Estimated by a model fitted to DFT

At the surrogate r2SCAN+rVV10 level, tetragonal Mo3B2(100)/γ-Ni(100) shows an interface separation energy of 4.83 J/m2. At the surrogate r2SCAN+rVV10 level, cubic Nb3Pt(100)/cubic Ca(110) shows an interface separation energy of 2.33 J/m2. According to surrogate r2SCAN+rVV10, the anti-rutile-type Ti2N(101)–Co(0001) interface (remark: this method has passed no lab check, and failed one on pairs that react) has a work of interfacial separation per unit area of 3.31 J/m2. According to surrogate r2SCAN+rVV10, cubic Ba2MgWO6(100)/trigonal TiS2(0001) has an interface separation energy of 0.6 J/m2. According to surrogate r2SCAN+rVV10, Fm-3m Pd(100) on P4/mmm BaNb4O6(001) has an interface separation energy of 1.97 J/m2. At the surrogate r2SCAN+rVV10 level, the tungsten carbide-type MoC(10−11)–V(110) interface (remark: this method has passed no lab check, and failed one on pairs that react) shows a work of interfacial separation per unit area of 5.15 J/m2. At the surrogate r2SCAN+rVV10 level, α-Ti2Se(100)/cubic NaBr(110) (remark: this method failed a lab check: work of separation) shows an interface separation energy of 0.62 J/m2. According to surrogate r2SCAN+rVV10, AgMg(110) on SiC(11−20) (4H structure) (remark: this method failed its lab check) has a work of interfacial separation per unit area of 2.02 J/m2.